Machine-learning estimates, not calculations

Compound; Theory; Remark; Result
monoclinic Al2O3(100)/tetragonal LaCuOS(001) interface; ML-estimated r2SCAN+rVV10; -; work of separation per unit area 0.77 J/m2
Pm-3n Nb3Pt(110) on I41md TaP(103); ML-estimated r2SCAN+rVV10; -; work of separation per unit area 3.97 J/m2
Zn(0001) on VC(110) (rock salt structure); ML-estimated r2SCAN+rVV10; this method has passed no lab check, and failed one on pairs that react; interface separation energy 2.66 J/m2
hexagonal Mo2GaC(0001)/tetragonal MgSiAs2(100) interface; ML-estimated r2SCAN+rVV10; this method failed a lab check: work of separation; work of separation per unit area 3.35 J/m2
cubic CoSi2(111)/trigonal Er2O2Se(01-11) interface; ML-estimated r2SCAN+rVV10; this method failed a lab check: work of separation; work of separation per unit area 1.18 J/m2
hexagonal WC(11-20)/monoclinic HgCdO2(11-1) interface; ML-estimated r2SCAN+rVV10; this method failed a lab check: work of separation; work of separation per unit area 2.97 J/m2
Ce(111) bonded to Ta2C(01−12); ML-estimated r2SCAN+rVV10; this method has passed no lab check, and failed one on pairs that react; interface separation energy 3.33 J/m2
tetragonal ZnSnAs2(110)/rhombohedral Ba2NF(10-14) interface; ML-estimated r2SCAN+rVV10; -; work of separation per unit area 0.93 J/m2
Fd-3m TiW(100) [bcc (100)] on P-62m TaN(11-20); ML-estimated r2SCAN+rVV10; -; work of separation per unit area 4.16 J/m2
orthorhombic Si2N2O(110)/rhombohedral ScBO3(10-11) interface; ML-estimated r2SCAN+rVV10; -; work of separation per unit area 1.83 J/m2
orthorhombic Ta5B6(010)/trigonal NiTe2(0001) interface; ML-estimated r2SCAN+rVV10; -; work of separation per unit area 1.82 J/m2
tetragonal Mn2Au(103)/cubic Ca(110) interface; ML-estimated r2SCAN+rVV10; -; work of separation per unit area 1.82 J/m2
Pnma IrSi(011) on R-3m RbHoSe2(0001); ML-estimated r2SCAN+rVV10; this method failed a lab check: work of separation; work of separation per unit area 0.34 J/m2
cubic TiNiSn(110)/trigonal SiO2(10-11) interface; ML-estimated r2SCAN+rVV10; -; work of separation per unit area 2.38 J/m2
TiN(001) bonded to rutile-type SiO2(100); ML-estimated r2SCAN+rVV10; this method failed a lab check: a work of adhesion's change between two substrates; interface separation energy 0.58 J/m2
hexagonal TaB2(10-11)/hexagonal V2AlC(0001) interface; ML-estimated r2SCAN+rVV10; -; work of separation per unit area 4.69 J/m2
cubic CuS2(110)/cubic LiZnN(110) interface; ML-estimated r2SCAN+rVV10; this method failed a lab check: work of separation; work of separation per unit area 1.14 J/m2
cubic CoGa(110)/cubic Au(100) interface; ML-estimated r2SCAN+rVV10; -; work of separation per unit area 2.72 J/m2
P213 RuGe(100) on Pna21 BiInO3(100); ML-estimated r2SCAN+rVV10; -; work of separation per unit area 1.18 J/m2
cubic SmRh(111)/cubic Rb2O(111) interface; ML-estimated r2SCAN+rVV10; this method failed a lab check: work of separation; work of separation per unit area 1.52 J/m2
hexagonal TiSe(10-10)/rhombohedral InSe(0001) interface; ML-estimated r2SCAN+rVV10; this method failed a lab check: work of separation; work of separation per unit area 0.25 J/m2
Au(111) bonded to C-terminated Ti3AlC(001); ML-estimated r2SCAN+rVV10; this method has passed no lab check, and failed one on pairs that react; interface separation energy 2.57 J/m2
hexagonal HfB2(0001)/monoclinic Pt3Si(11-1) interface; ML-estimated r2SCAN+rVV10; -; work of separation per unit area 5.68 J/m2
Fm-3m NaCl(110) on Fm-3m Na2S(110); ML-estimated r2SCAN+rVV10; -; work of separation per unit area 0.45 J/m2
monoclinic YTaO4(001)/cubic NbRuSb(110) interface; ML-estimated r2SCAN+rVV10; -; work of separation per unit area 1.32 J/m2
cubic SrTl(110)/orthorhombic BaMgF4(010) interface; ML-estimated r2SCAN+rVV10; this method failed a lab check: work of separation; work of separation per unit area 0.83 J/m2
cubic Ac(100)/hexagonal Ti3AlC2(0001) interface; ML-estimated r2SCAN+rVV10; -; work of separation per unit area 2.31 J/m2
hexagonal Hf(10-11)/orthorhombic Mg2PN3(100) interface; ML-estimated r2SCAN+rVV10; this method failed a lab check: work of separation; work of separation per unit area 1.93 J/m2
cubic Sc3InN(100)/tetragonal BiOI(001) interface; ML-estimated r2SCAN+rVV10; this method failed a lab check: work of separation; work of separation per unit area 0.73 J/m2
tetragonal TiAl(001)/hexagonal SrCuAs(0001) interface; ML-estimated r2SCAN+rVV10; this method failed a lab check: work of separation; work of separation per unit area 0.96 J/m2
tetragonal AlInP2(112) [zincblende (110)]/cubic ScPtSb(110) interface; ML-estimated r2SCAN+rVV10; -; work of separation per unit area 1.35 J/m2
hexagonal YGa2(11-20)/cubic Mo3Si(100) interface; ML-estimated r2SCAN+rVV10; -; work of separation per unit area 3.39 J/m2